## Nb2VSe9 (P-1)
ML-DFT (r2SCAN) results
resistivity ρ at 300 K: 158 micro-ohm cm

## Th4BP3 (I4/mmm), (100) facet
ML-DFT (r2SCAN) results
workfunction: 3.01 eV

## In2CrAsO8 (Cmmm)
ML-r²SCAN+U results
effective mass (holes): 2.20 m_e

## Sn3ZrN2 (C2/m), (001) surface
ML-RPBE results
ΔE_ads(COOH) at the RPBE level: 0.07 eV

## PdTiO3 (Pmma)
ML-DFT (r2SCAN) results
ΔE_f: -2.10 eV/atom

## La0.5Bi0.5Al0.75Sc0.25O3–SrZr0.5Hf0.5O3 heterointerface, strained to KTaO3 (001)
an ML model of a dielectric-dependent hybrid+SOC results
remark: this method failed a lab check
conduction band offset E_c(SrZr0.5Hf0.5O3) − E_c(La0.5Bi0.5Al0.75Sc0.25O3): 1.21 eV

## ordered MgSe0.2S0.8 (I-4), (210) facet
ML-DFT (r2SCAN) results
VBM depth below vacuum: 6.52 eV

## CuMg31O32 (Pm-3m)
ML-DFT (r2SCAN) results
K_0: 168 GPa

## Pd2Cu5 (C2/c), (001) surface
ML-r²SCAN+rVV10 results
workfunction: 4.81 eV

## TiCu2Sn (Fm-3m)
ML-DFT (r2SCAN) results
ΔE_f: -0.09 eV/atom

## YRh/Si(111) metal-semiconductor junction
ML-DFT (r2SCAN) results
interfacial energy: -0.47 J/m2

## VB2/ZnO(0001) metal-semiconductor junction
ML-DFT (r2SCAN) results
interfacial energy: 0.23 J/m2

## Y3SBr3 (R-3), (0001) surface
ML-r²SCAN+rVV10 results
workfunction: 3.67 eV

## Ba2SrCr2O6 (I4/mmm)
ML-HSE06 with spin-orbit coupling where it matters, over all directions results
electron effective mass: 0.77 m_e

## Li3Cd3Ga8 (Immm), (031) facet
ML-RPBE results
ΔE_ads(CO) at the RPBE level: -0.22 eV

## Y8AsP3Te4 (R-3m)
ML-r²SCAN+rVV10 results
Drude plasma frequency: 3.56 eV